The ML-estimated workfunction exhibited by F is 7.71 eV.